Estimates for ideal, clean interfaces

formula  method  remark  ideal work of separation (W_sep) [J/m²]
film of I4/mcm Ta5Si3(110) on P6_3/m Ti3Se4(10-10)  estimated r²SCAN+rVV10  -  2.23
film of P-6m2 MoC(10-10) on Fm-3m NbC(100)  estimated r²SCAN+rVV10  -  2.86
film of Fm-3m Pt(110) on Pnma LaYO3(100)  estimated r²SCAN+rVV10  this method failed a lab check: work of separation  1.9
film of Pnma MoGe2(100) on I4/mmm NbPd3(001)  estimated r²SCAN+rVV10  -  3.66
film of P6_3/mmc C(0001) on I4/mmm Ca4Bi2O(001)  estimated r²SCAN+rVV10  this method failed a lab check: work of separation  0.3
film of P-6m2 TaN(11-20) on R-3m MgAl2Se4(0001)  estimated r²SCAN+rVV10  this method failed a lab check: work of separation  0.71
film of P4_2/n Zr3Ge(100) on Fm-3m Rh(110)  estimated r²SCAN+rVV10  -  5.38
film of Pm-3m Ni3Si(100) on P6_3/mmc Re(10-10)  estimated r²SCAN+rVV10  -  5.45